Learned estimates of DFT results for materials that may not exist (not simulated directly):

ML-r²SCAN predicts that tetragonal Co10MgBa2Si4Se (P4/mmm) has a plasma energy of 2.54 eV.
ML-r²SCAN predicts that hexagonal MgSc3C2 (P6_3/mmc) has a direction-averaged coefficient of linear thermal expansion (CLTE) at 300 K of 9.6 ppm/K.